Machine-learning estimates, not calculations

Formula & Space group & System & Method & Remark & Result \\
\hline
AlAs & - & $\mathrm{In_{Al}}$-$\mathrm{Cr_{i}}$ associate & ML-predicted HSE06 & shallow levels aren't counted & transition level above valence band (+2/+1) 0.37 eV \\
bixbyite In$_{2}$O$_{3}$ & Ia-3, cubic & $\mathrm{Si_{In}}$-$\mathrm{Sr_{In}}$ associate & ML-predicted HSE06 & shallow levels aren't counted & transition level above valence band (+2/+1) 0.33 eV \\
monoclinic ZrO2 & P21/c & Ga on Zr's site next to W on Zr's site & estimated HSE06 & shallow levels aren't counted & transition level above valence band (+1/0) 3.24 eV \\
cubic Y$_{2}$O$_{3}$ & Ia-3, cubic & $\mathrm{F_{O}}$-$\mathrm{Ta_{Y}}$ associate & surrogate HSE06 & shallow levels aren't counted & transition level above valence band (+3/+2) 4.09 eV \\
baddeleyite-type HfO$_{2}$ & - & $\mathrm{Re_{Hf}}$-$\mathrm{Sn_{Hf}}$ associate & ML-HSE06 & shallow levels aren't counted & transition level above valence band (+2/+1) 2.61 eV \\
4H-SiC & - & $\mathrm{K_{C}}$-$\mathrm{Sb_{Si}}$ associate & ML-estimated HSE06 & shallow levels aren't counted & transition level above valence band (-1/-2) 2.07 eV \\
α-Al2O3 & R-3c & Br on O's site next to C on O's site & surrogate HSE06 & shallow levels aren't counted & transition level above valence band (+5/+4) 1.16 eV \\
InP & - & $\mathrm{N_{P}}$-$\mathrm{V_{In}}$ associate & estimated HSE06 & shallow levels aren't counted & transition level above valence band (-1/-2) 0.65 eV \\
ZnO & - & $\mathrm{Mg_{Zn}}$-$\mathrm{Re_{Zn}}$ associate & ML-estimated HSE06 & shallow levels aren't counted & transition level above valence band (+3/+2) 1.12 eV \\
Si & - & $\mathrm{S_{Si}}$-$\mathrm{Cr_{i}}$ associate & ML-HSE06 & shallow levels aren't counted & transition level above valence band (+1/0) 0.97 eV \\
cubic C & Fd-3m, cubic & $\mathrm{P_{C}}$-$\mathrm{Cu_{i}}$ associate & ML-HSE06 & shallow levels aren't counted & transition level above valence band (+1/0) 2.77 eV \\
molybdenite (MoS$_{2}$) & P6$_{3}$/mmc, hexagonal & $\mathrm{Sn_{Mo}}$-$\mathrm{V_{S}}$ associate & ML-estimated HSE06 & shallow levels aren't counted & transition level above valence band (0/-1) 0.14 eV \\